Machine-learning estimates, not calculations

Task: estimate the ML-r2SCAN+rVV10 result for YAlO3(110) on InF3(0001).
Answer: W_sep 1.45 J/m^2

Task: estimate the ML-r2SCAN+rVV10 result for Ir2Si(001) on ZrW2(110).
Answer: W_sep 5.72 J/m^2

Q: What does ML-r2SCAN+rVV10 give for Li2Te(110) on cubic CdS(110)?
A: The W_sep is 0.45 J/m^2.

Task: estimate the ML-r2SCAN+rVV10 result for NbC(100) on MgTe(10-10) (remark: this method failed a lab check: work of separation).
Answer: W_sep 0.67 J/m^2

Q: What does ML-r2SCAN+rVV10 give for Sr(111) on Pd2Si(10−11) (Fe2P structure) (remark: this method has passed no lab check, and failed one on pairs that react)?
A: The W_sep is 2.25 J/m^2.

Q: What does ML-r2SCAN+rVV10 give for Sr2Nb5O9(001) on BaZrO3(100) (remark: this method failed a lab check: work of separation)?
A: The W_sep is 2.71 J/m^2.

Q: What does ML-r2SCAN+rVV10 give for Fm-3m LaSb(100) on I4/mmm In(110)?
A: The W_sep is 0.91 J/m^2.

Task: estimate the ML-r2SCAN+rVV10 result for Zr2Se(110) on LaPd3(110).
Answer: W_sep 3.13 J/m^2

Task: estimate the ML-r2SCAN+rVV10 result for LaCuO3(01-12) on Cu2ZnSnS4(001) (remark: this method failed a lab check: work of separation).
Answer: W_sep 2.05 J/m^2

Task: estimate the ML-r2SCAN+rVV10 result for PdTe2(0001) on PtSn2(111).
Answer: W_sep 0.73 J/m^2

Q: What does ML-r2SCAN+rVV10 give for Dy(10-11) on CaTe(100) (remark: this method failed a lab check: work of separation)?
A: The W_sep is 0.93 J/m^2.

Task: estimate the ML-r2SCAN+rVV10 result for the Pd(111)/rock salt-type TaN(001) interface (remark: this method has passed no lab check, and failed one on pairs that react).
Answer: W_sep 3.83 J/m^2

Task: estimate the ML-r2SCAN+rVV10 result for AuSn4(001) on Tl(10-10).
Answer: W_sep 1.08 J/m^2

Task: estimate the ML-r2SCAN+rVV10 result for Fm-3m Cu(100) on F-43m BP(110) (remark: this method failed a lab check: work of separation).
Answer: W_sep 2.38 J/m^2

Q: What does ML-r2SCAN+rVV10 give for P63/mmc Ho(0001) on Im-3m W(110)?
A: The W_sep is 3.67 J/m^2.

Task: estimate the ML-r2SCAN+rVV10 result for Cu3Al(100) on ZrTe(10-10).
Answer: W_sep 0.96 J/m^2

Q: What does ML-r2SCAN+rVV10 give for ZrN(100) on SiC2N4(100) (remark: this method failed a lab check: work of separation)?
A: The W_sep is 1.61 J/m^2.

Task: estimate the ML-r2SCAN+rVV10 result for Pm-3m HfIr3(100) on P63/mmc Co(0001).
Answer: W_sep 4.76 J/m^2

Q: What does ML-r2SCAN+rVV10 give for Zn(0001) on MgPd(110)?
A: The W_sep is 1.89 J/m^2.

Task: estimate the ML-r2SCAN+rVV10 result for TiSi2(001) (Cmcm) on Y5Ge3(10-10).
Answer: W_sep 2.33 J/m^2

Q: What does ML-r2SCAN+rVV10 give for KAuO2(011) on CuRhO2(10-14)?
A: The W_sep is 1.13 J/m^2.

Task: estimate the ML-r2SCAN+rVV10 result for Cu3Sn(001) on LaSe(100).
Answer: W_sep 1.49 J/m^2

Task: estimate the ML-r2SCAN+rVV10 result for LaMg(111) on W5Si3(101).
Answer: W_sep 2.95 J/m^2

Q: What does ML-r2SCAN+rVV10 give for SrAl4O7(100) on BaCO3(100)?
A: The W_sep is 0.85 J/m^2.